Source of all values: a machine-learned model estimating the named method's output, not calculations or measurements. Some random noise has been added.

With the ML-estimated r2SCAN functional, the interfacial work of separation for an interface holding B at an areal density of 7.2 nm^-2 between Cr(110) and TiB(101) (FeB structure) (remark: not checked against measurements) works out to 4.8 J/m².
In ML-estimated HSE06, the binding energy associated with the defect formed when the Ga monovacancy captures an interstitial Ag atom in zinc-blende GaAs (remark: all defects neutral) is about 3.6 eV.
With ML-estimated r2SCAN+rVV10, the relaxed work of separation (cost per unit area of detaching the film, with the impurity on the more favourable face) for the W(110)/V-ended V3Si(001) (A15 structure) junction incorporating 6.9e14 atoms/cm² of Si (remark: this method has passed no lab check, and failed one on pairs that react) is 4.28 J/m2.
For a system consisting of the dopant-decorated vacancy As3V in germanium (remark: all defects neutral), the ML-estimated HSE06 total binding energy is about 4.6 eV.
The ML-estimated r2SCAN result for the interface segregation energy of an interface between Ru and SiGe(001) containing substitutional Te (remark: an idealized interface) is about -1.7 eV.
With exchange and correlation described by ML-estimated r2SCAN, the interfacial segregation energy (energy at the preferred interface site, taking the semiconductor interior as zero) for a single P atom replacing Si located at the Si(001)/amorphous Al2Ti2O7 boundary (remark: an idealized interface; a learned potential made the glass) is -0.71 eV.
The ML-estimated r2SCAN prediction for the interfacial segregation energy (energy at the preferred interface site, taking the semiconductor interior as zero) of Sb on the Ge sublattice at the interface between ZrSi and Ge(110) (remark: an idealized interface) is -1.04 eV.
If ML-estimated r2SCAN is used for interstitial H at the interface of Si(001) with an overlayer of Nb (bcc) (remark: an idealized interface), the resulting interface segregation energy (lowest-energy interface site minus semiconductor bulk site) is -1.77 eV.
The pair binding energy obtained with ML-estimated HSE06 for the F-on-Ge substitution immediately neighbouring the Au-on-Ge substitution in SiGe, ordered as zinc blende (the real alloy is random) (remark: all defects neutral) is 1.78 eV.
Modelling the Cu interstitial at the interface between AuSn and Si(001) (remark: an idealized interface) with ML-estimated r2SCAN, one finds that the best-site segregation energy is -1.4 eV.
Within the ML-estimated HSE06 approximation, the trap binding energy (last interstitial only, all species neutral, positive if trapped) for a single Cr interstitial attached to the Be2V complex in germanium takes the value about 2.3 eV.
Based on ML-estimated HSE06, the neutral-pair binding energy (positive when the pair is more stable than its separate neutral parts) for one Zn atom in an interstitial position directly beside the Se-on-O substitution in fluorite CeO2 is estimated at about 0.6 eV.
Within ML-estimated r2SCAN+rVV10, the relaxed separation work (lower of the values for leaving the impurity on the film or on the substrate) for ZrO2-ended BaZrO3(001) (cubic perovskite structure) coated with Cu(111), with 12.3 atoms of C per square nanometre at the boundary (remark: this method failed a lab check: a work of adhesion's change between two substrates) comes to 0.6 J/m2.
Property: interface segregation energy (lowest-energy interface site minus semiconductor bulk site); system: an extra Sc atom between lattice sites at the SiGe(001) face beneath a layer of LuSi (remark: an idealized interface); ML-estimated r2SCAN value: -1.36 eV.
The relaxed adhesion energy (work per area to split the interface, minimized over which surface keeps the impurity) for the interface between Ta(110) and wurtzite-type AlN(11-20) containing 3.1 atoms of C per square nanometre (remark: not checked against measurements), according to ML-estimated r2SCAN, is 2.03 J/m2.
Note on the defect in silicon made by adding O at an interstitial site to a vacant site bordered by three Sn in substitutional positions: sequential binding energy (energy with which the preformed neutral cluster holds one further neutral interstitial) with ML-estimated HSE06 is about 1.07 eV.
The short answer is that the ML-estimated r2SCAN+rVV10 relaxed work of separation (impurity left on the energetically preferred surface) for a layer of Au(001) on a substrate of ScB2(10-11) (aluminium diboride structure) with an amount of S equivalent to 1.12 ML sandwiched between them (remark: this method has passed no lab check, and failed one on pairs that react) is 0.9 J/m2.
